Values estimated by a neural network (not first-principles results):

[ML-r2SCAN+rVV10] triclinic C6H16Sc2N2O12 (P-1): effective mass of holes = 10.4 m_e
[ML-DFT-r2SCAN] cubic La7Mg (Fm-3m): intraband plasma frequency = 2.89 eV
[ML-r2SCAN+rVV10 with HSE06 band edges] monoclinic Ba2SiSe4 (P21/m), H interstitial defect, optimal growth conditions for forming the defect (remark: further charges may be stable): defect formation energy at mid-gap = 1.78 eV
[ML-DFT-r2SCAN] Ba5Ta2O10 (P21), temperature: 300: mean κ_lat at 300 K with no phonon–isotope scattering (r2SCAN phonon BTE) = 0.86 W/m·K
[ML-DFT-r2SCAN] tetragonal MoPd6Zn (P4/mmm): estimated band gap Eg = 0.00 eV
[an ML model of a learned potential] melt-quenched amorphous Si-La-Ti-O (cation ratio Si:La:Ti = 51:44:5): specific mass = 4.31 g/cm³
[ML-r2SCAN with HSE06 band edges] lanthanum monotelluride deposited on diamond(111) (remark: this method failed a lab check): Schottky barrier Φn = 3.86 eV
[ML-r2SCAN+rVV10] C2/c Y2MoO6(010) on R-3 CaSnO3(01-12) (remark: this method failed a lab check): work of separation = 1.80 J/m^2
[ML-DFT-r2SCAN] monoclinic La2SnZrO6 (P21/c): static k value = 40.9
[ML-DFT-HSE06] Al2H4ScC2P2O8(PO4) (P-1): estimated band gap Eg = 6.39 eV
[ML-DFT-r2SCAN] monoclinic La2TiO5 (C2/m), Ti_La + La_Ti antisite pair, charge: 0: antisite pair formation energy (nearby sites) = 3.09 eV
[ML-DFT-r2SCAN] rhombohedral Sr2Sc2O5 (R3m), neutral O-site vacancy, O-rich growth conditions: energy of formation = 6.35 eV
[ML-DFT-r2SCAN] hexagonal RuZn2Si (P63/mmc): estimated band gap Eg = 0.00 eV
[ML-r2SCAN with HSE06 band edges] monoclinic Sr2ZnO3 (C2/c), Sr-site vacancy, optimal growth conditions for forming the defect (remark: further charges may be stable): defect formation energy at mid-gap = 0.59 eV
[ML-r2SCAN+rVV10] Na2S (Fm-3m), (111) surface: ionization energy = 4.15 eV
[ML-r2SCAN with HSE06 band edges] SrB2Se6 (Cmce), Br on Se's site (remark: further charges may be stable): transition level ε(+/0) measured from the VBM = 1.01 eV
[ML-DFT-r2SCAN] melt-quenched amorphous Si26.1Mg8.6Y6.1O37.9N21.3 (remark: a learned potential made the glass): estimated gap with tail states = 3.50 eV
[ML-DFT-r2SCAN] hexagonal lanthanum (P63/mmc), dilute solid solution of gallium: solution enthalpy referenced to the pure solute element = -0.91 eV
[ML-DFT-r2SCAN] tetragonal SrGaZnGe2 (I-4m2): estimated band gap Eg = 0.00 eV
[ML-DFT-HSE06] Y6Co2NiGe3O18 (P21/c), (111) surface, from the bulk band edges: ionization energy = 6.52 eV
[ML-r2SCAN+U] monoclinic Mn11Cr6SiF32 (C2/c): estimated band gap Eg = 1.44 eV
[ML-r2SCAN+rVV10] two-layer Ag2IF(H2O) slab (remark: this method failed a lab check): work of separation = 0.568 J/m^2
[ML-r2SCAN+rVV10 with HSE06 band edges] P-6m2 WC(10-11) on P63/mmc MoTe2(0001) (remark: this method failed a lab check): Schottky barrier Φn = 0.33 eV
[an ML model of a dielectric-dependent hybrid+SOC] β-(AlxGa1−x)2O3 (x = 0.375)/β-(AlxIn1−x)2O3 (x = 0.75) heterojunction on β-AlGaO3(010) (remark: this method failed a lab check): CBO (β-Al1.5In0.5O3 − β-Al0.75Ga1.25O3) = -0.08 eV
[ML-DFT-HSE06] monoclinic Cu3Ga3Te4Se2 (C2), N-for-Te substitution (remark: further charges may be stable): transition level ε(0/−) measured from the VBM = 0.03 eV
[ML-r2SCAN+rVV10] amorphous Hf78Ti13Ta9 oxide (remark: a learned potential made the glass): gravimetric density = 8.72 g/cm³
[ML-DFT-HSE06] trigonal SrMn(PO4)2 (P-3): optical dielectric constant = 3.65
[ML-DFT-r2SCAN] TiCu6Zn5 (P4/m): formation energy = -0.09 eV per atom
[ML-r2SCAN+rVV10] tetragonal Bi2S5 (I4), Bi_S + S_Bi antisite pair, charge: 0: antisite pair formation energy (nearby sites) = 1.57 eV
[ML-r2SCAN+rVV10] tantalum carbide (100)/1L-Bi2Se3 junction: unrelaxed work of separation W_sep = 0.73 J/m^2
[ML-DFT-HSE06] orthorhombic sodium permanganate (Pnma), (001) surface plane, from the bulk band edges: ionization energy = 8.95 eV
[ML-r2SCAN+U and HSE06] tetragonal MnAuSbO6 (P42nm): optical dielectric constant = 7.09